crystalline Zr3WN4/alumina stack | ML-DFT-r2SCAN (remark: a learned potential made the glass; this method failed a lab check) | effective work function 4.5 eV
SiC2 in P43212, interstitial Pd | an ML model of the study of a defect (r²SCAN, against HSE06's band edges) (remark: further charges may be stable) | mid-gap defect formation energy in the most favourable chemical-potential limit 4.7 eV